We used a machine-learned model to estimate what the named method would give for every value below; these are not calculations or measurements. Some random noise has been added.

In this work, the binding energy (positive if they attract) (between neutral defects) for Nb on Sc's site next to P on O's site in cubic Sc2O3 (Ia-3) at the estimated HSE06 level is 3.29 eV.
Entry for Mo_Zn-Co_i in cubic ZnS: estimated HSE06 binding energy (positive if they attract) (between neutral defects) = 2.15 eV.
This section concerns Se on O's site next to Se on O's site in MgO (Fm-3m), whose pairing energy (energy released on pairing) for neutral defects in estimated HSE06 is about -0.6 eV.
Evaluating the binding energy (positive if they attract) (between neutral defects) for a H(i)-Na(i) pair in wurtzite AlN with estimated HSE06 gives 2.04 eV.
Estimated HSE06 puts the binding energy (positive if they attract) (between neutral defects) for Ag on Al's site next to interstitial Sc in α-Al2O3 (R-3c) at 8.4 eV.
The binding energy (positive if they attract) (between neutral defects) obtained with estimated HSE06 for the Cr–Te complex (Cr$_{\mathrm{i}}$–Te$_{\mathrm{O}}$) in ceria (CeO$_{2}$) is 0.2 eV.
If you need the E_b (positive if bound) for neutral defects for a defect pair of W in an interstitial position and Co substituting for Ca (W(i)–Co(Ca)) in cubic CaF2 (No. 225), estimated HSE06 gives 3.2 eV.
Estimated HSE06 pair binding energy for neutral pair from neutral constituents (positive if bound) for a nearest-neighbor N_{i}–Y_{Ga} pair in InGaZnO4 (#10, chemically ordered alloy): 0.4 eV.
The short answer is that the estimated HSE06 E$_{bind}$ for neutral pair from neutral constituents (isolated defects minus complex) for the nickel-titanium pair ($\mathrm{Ni_{i}}$–$\mathrm{Ti_{B}}$) in zinc-blende BN is 1.93 eV.
Result for a ruthenium interstitial next to zinc-site beryllium in zinc blende ZnTe, estimated HSE06 level, E_bind (neutral defects, energy released on pairing): 0.4 eV.
For the binding energy of the complex for neutral defects (positive means attraction) for the C-F pair (C_i–F_S) in molybdenite (molybdenum disulphide) (P6_3/mmc, hexagonal), the estimated HSE06 value is about 2.0 eV.
For the Se_O–Na_Hf pair in ferroelectric orthorhombic hafnium(IV) oxide, the complex binding energy (neutral pair from neutral constituents, > 0 is attractive) at the estimated HSE06 level of theory is 2.7 eV.
Estimated HSE06 | the complex formed by the Ag interstitial and Ti at a substitutional site (Ag(i)–Ti(C)) in diamond (carbon) | binding energy of the complex for neutral defects (positive = bound) | 2.4 eV
This section concerns Co on Ga's site next to Ta on Ga's site in β-Ga2O3 (C2/m), whose Eb (isolated defects minus complex) for neutral defects in estimated HSE06 is 0.48 eV.
Result for an Ag–Mo defect pair (Ag_{i}–Mo_{Ga}) in wurtzite GaN (P63mc), estimated HSE06 level, complex binding energy (energy cost of separating the pair) for neutral defects: 0.8 eV.
